README: all listed values are machine-learned estimates of what the stated method would give and should not be cited as calculations or measurements. Some random noise has been added.

[surrogate r2SCAN+rVV10] The work of separation (relaxed separated slabs minus the joined interface, per unit area, with the impurity on its preferred side) for LaOBr(001) (matlockite structure) coated with Ni(111), with 2.3e14 atoms/cm² of fluorine at the boundary (remark: this method failed a lab check: a work of adhesion's change between two substrates) is 0.87 J m⁻².
The work of separation (relaxed separated slabs minus the joined interface, per unit area, with the impurity on its preferred side) that surrogate r2SCAN+rVV10 assigns to the Cu(111)/ZrO2(101) (tetragonal zirconia structure) interface with 1/2 ML of oxygen (remark: this method failed a lab check: a work of adhesion's change between two substrates) is about 1.4 J m⁻².
In surrogate r2SCAN+rVV10, the work of adhesion (energy per area to part the interface into relaxed surfaces, leaving the impurity where the energy is lower) associated with a layer of Tl(0001) on a substrate of KBr(001) (rock salt structure) with 1.3e15 phosphorus atoms per square centimetre sandwiched between them (remark: this method failed a lab check: a work of adhesion's change between two substrates) is 0.3 J m⁻².
Method: surrogate r2SCAN; property: interfacial work of separation; structure: HfO2(210) (polar orthorhombic hafnia structure) coated with Ag(001), with a sheet density of 3.5e14 oxygen atoms per cm² at the boundary (remark: not checked against measurements); value: 1.6 J m⁻².
For the Pt(111)-on-Li2O(111) (antifluorite structure) interface carrying aluminum at a coverage of 0.56 ML (remark: not checked against measurements), the interfacial work of separation expected from surrogate r2SCAN is 1.4 J m⁻².
For Al(111) bonded to SrF2(110) (fluorite structure) with a sheet density of 1.3e15 nitrogen atoms per cm² in between (remark: this method failed a lab check: a work of adhesion's change between two substrates), the relaxed work of separation at the surrogate r2SCAN+rVV10 level of theory is about 0.56 J m⁻².
Surrogate r2SCAN puts the work of adhesion (energy per area to part the interface into relaxed surfaces, leaving the impurity where the energy is lower) for the Cu(001)/V2C(111) (ζ-Fe2N structure) interface with fluorine at an areal density of 11.2 nm^-2 (remark: not checked against measurements) at 0.4 J m⁻².
The entry for the Cu(111)/TiSi-terminated Ti5Si3(0001) (Mn5Si3 structure) boundary decorated with boron at a dose of 6.3e14 cm^-2 (remark: this method has passed no lab check, and failed one on pairs that react) records the surrogate r2SCAN+rVV10 relaxed work of adhesion as 3.6 J m⁻².
Applied to Tl(0001) bonded to TaSi2(10-11) (C40 structure) with 1.4e15 atoms/cm² of titanium in between (remark: this method has passed no lab check, and failed one on pairs that react), surrogate r2SCAN+rVV10 gives the relaxed adhesion energy (work per area to split the interface, minimized over which surface keeps the impurity) as 2.0 J m⁻².
What does surrogate r2SCAN+rVV10 give for the relaxed work of separation (cost per unit area of detaching the film, with the impurity on the more favourable face) of TaSi2(11-21) (C40 structure) coated with CuZn(110), with an amount of sulfur equivalent to 0.45 ML at the boundary (remark: this method has passed no lab check, and failed one on pairs that react)? about 1.2 J m⁻².
With the surrogate r2SCAN functional, the relaxed work of separation (cost per unit area of detaching the film, with the impurity on the more favourable face) for Au(001) deposited over sulfur at 12.3 atoms per nm² on HfO2(111) (baddeleyite structure) (remark: not checked against measurements) works out to about 0.3 J m⁻².
